Estimates for ideal, clean interfaces

When a film of antimony (0001) [R-3m] on rubidium iodide (110) [Fm-3m] is calculated with ML-r2SCAN+rVV10 (remark: this method failed a lab check: work of separation), the work of interfacial separation is 0.2 J/m^2.
We ran ML-r2SCAN+rVV10 on a film of zirconium monosulfide (001) [P4/nmm] on barium orthostannate (001) [I4/mmm] (remark: this method failed a lab check: work of separation) and found that its work of interfacial separation is 0.41 J/m^2.
We ran ML-r2SCAN+rVV10 on a film of silver thioarsenate (010) [Pmn2₁] on Rb₂P₃ (111) [Fmmm] and found that its work of interfacial separation is 0.59 J/m^2.
When a film of SRO (010) [Pnma] on dimolybdenum nitride (001) [I4₁/amd] is calculated with ML-r2SCAN+rVV10, the work of interfacial separation is 3.22 J/m^2.